Approximate values from a learned model for known or invented materials (not simulated directly)

Formula & Method & Remark & Electron barrier [eV] \\
\hline
hexagonal NiAs(10-10)/cubic GaSb(110) interface & ML-r2SCAN+rVV10 with HSE06 band edges & this method failed a lab check & 0.5 \\